Neural-network predictions for known or invented materials (not first-principles results).

* KNaCu6S4 in R-3m, rhombohedral, (0001) surface plane: ML-r2SCAN+rVV10 surface formation energy 0.4 J/m²
* In0.1875Al0.8125Sb/Al0.6875Ga0.3125P0.1875Sb0.8125 heterostructure, strained to InAs (001): ML-HSE06+SOC (remark: this method failed a lab check) valence band discontinuity ΔEv (positive if higher in In0.1875Al0.8125Sb) 0.1 eV